Properties predicted by machine learning for possibly hypothetical materials (not first-principles results):

When tetragonal Mg₇InSn₂ in I4/mmm is calculated with ML-r2SCAN, from the Fermi surface, the average Drude plasma frequency is 3.67 eV.
When IrRu on top of a-HfSiO₄ is calculated with ML-r²SCAN (remark: a learned potential made the glass), the work per unit area to separate the interface without relaxation is 1.07 J m-2.
When P63/mmc Pr(0001) on Pcca BiGaO3(001) is calculated with ML-r2SCAN+rVV10 (remark: this method failed a lab check), the ideal work of separation is 2.71 J m-2.
When tetragonal LaCuOS(101) grown on hexagonal GaN(101̄0) is calculated with ML-r2SCAN+rVV10 (remark: this method failed a lab check), the ideal work of separation is 1.33 J m-2.
We ran ML-r2SCAN+rVV10 on a (013) slab of orthorhombic LiScZrS₄ in Imma (from the bulk band edges) and found that its ionization potential is 6.02 eV.
We ran ML-r²SCAN on a (001) slab of tetragonal Gd₄Tl₂Cu₃O₁₂ in P4̄ (from the bulk band edges) and found that its ionization potential is 5.58 eV.
When a (311) slab of cubic CaPdBi in F4̄3m is calculated with ML-r²SCAN, the vacuum work function is 3.63 eV.
When rhombohedral NbSi₃Ni₃ in R3 is calculated with ML-r²SCAN, the elastic shear modulus is 75 GPa.
When Sb on Sn's site in SnS in Pnma is calculated with ML-HSE (remark: further charges may be stable), the (1+/0) donor level above the valence band is 1.17 eV.
When a bcc Nb(110) contact on cubic Cs₂PtCl₆(111) is calculated with ML-r2SCAN+rVV10 with HSE06 band edges (remark: this method failed a lab check), the electron barrier height is 0.70 eV.
We ran ML-r²SCAN on a (100) slab of triclinic Hf₂Zr₂Be₁₀Al₅GaN₁₈ in P1̄ and found that its ionization potential is 4.88 eV.
When a tellurium-for-iodine substitution (Te_I) in tetragonal DyBi₂O₄I in P4/mmm (in the growth that favours it most) is calculated with ML-r2SCAN with HSE06 band edges (remark: further charges may be stable), the energy of defect formation with the Fermi level at the gap centre is 0.35 eV.